Surrogate-model predictions for materials that may not exist (not calculations):

amorphous Sc38Ge34Mg28 oxynitride with 40% N; ML-DFT-r2SCAN (remark: a learned potential made the glass); predicted gap with tail states 2.84 eV
Co2PtTe6 [P-31m], neutral Co vacancy, Co-rich; ML-DFT-r2SCAN; formation energy 1.20 eV
1L palladium disulfide contacted by arsenic(0001); ML-r²SCAN+rVV10 with HSE06 band edges (remark: this method failed a lab check); electron barrier 0.55 eV
BeHgSe2 [P1], selenium antisite on the mercury site; ML-DFT-HSE06 (remark: further charges may be stable); transition level above valence band (+1/0) 0.42 eV
ScInCoO4 [P4122]; ML-r²SCAN+U and HSE06; static dielectric constant 11.5
amorphous Sb24Nb10Te66; ML-r²SCAN+rVV10 (remark: a learned potential made the glass); Young's modulus 22.5 GPa
(001) H9C4S2O2 surface [P21/m], from the bulk band edges; ML-DFT-r2SCAN; ionization energy 5.36 eV
Cu2LiH3Se2O10 [C2/m]; ML-r²SCAN+U; formation energy -1.08 eV per atom